Estimates, from a fitted model

Columns: ML-estimated band gap energy [eV]; ML-estimated formation enthalpy [eV/at.]; ML-estimated total thermal conductivity [W m⁻¹ K⁻¹]
La₅Tl₂As₂Se₉Cl₅ = 1.98 -1.65 0.58
Fe₂Mo₂O₇ = 1.15 -1.82 3.29
LiYSe₂ = 2.86 -1.93 2.56
CrNbS₄ = 0.75 -1.03 5.1
K₀.₆Na₀.₄Cl = 8.25 -2.21 2.93
CsLuTe₂ = 2.48 -1.54 1.29
Yb₂ZnS₄ = 2.57 -1.81 2.43
Zr₀.₉₈Fe₀.₀₂O₂ = 4.96 -3.77 7.1
Tl₂Mn₂S₇ = 1.60 -0.49 1.23
Sm5Bi2Br9 = 1.26 -1.89 0.68
CsDyZnS2.76O0.24 = 3.28 -1.83 1.06
I4₁/amd Eu₀.₇₅Dy₀.₂₅VO₄ = 3.17 -3.09 4.44
KHgSmSe₃ = 2.31 -1.37 0.74
Fe₀.₂₇₆Ni₀.₆₄₄Ga₂O₄ = 3.38 -2.02 4.80
Fdd2 Al2SnGeS6 = 2.22 -0.84 1.15
Rb₃GeTe₃ = 1.86 -0.95 0.61